MgZn2Br4Cl2 (I212121) was studied in ML-HSE, where its predicted band gap equals 4.8 eV.

Within ML-HSE06+D3, LaAm3Te2O4 (Immm) is found to have a predicted band gap of 0.1 eV.

Within ML-HSE, Ba3YbCu4Ge2O12 (Pm) is found to have a predicted band gap of 0.9 eV.

Mg$_{2}$InSbP$_{2}$ (#31) was studied in ML-HSE, where its predicted band gap equals 1.2 eV.

La$_{2}$PtAu$_{3}$Ge$_{4}$ (#115) was studied in ML-HSE, where its predicted band gap equals 0.0 eV.

C$_{11}$H$_{12}$ClNO$_{4}$S (#2) was studied in ML-HSE, where its predicted band gap equals 4.2 eV.

Ba$_{3}$AuIBr$_{2}$O$_{6}$ (#38) was studied in an ML model of an optimally tuned hybrid with spin-orbit coupling, where its predicted band gap equals 4.0 eV.

Cd$_{2}$AuInS$_{4}$ (#8) was studied in ML-HSE, where its predicted band gap equals 0.9 eV.

Ca$_{3}$WO$_{6}$ (#146) was studied in ML-HSE, where its predicted band gap equals 5.0 eV.

Within ML-HSE, KNa$_{3}$Ti$_{2}$I$_{4}$Br$_{8}$ (#8) is found to have a predicted band gap of 2.0 eV.

Within ML-HSE06+D3, InSiAs (#160) is found to have a predicted band gap of 0.3 eV.

Ca$_{2}$NiWO$_{6}$ (#87) was studied in ML-DD-RSH-CAM with spin-orbit coupling, where its predicted band gap equals 5.4 eV.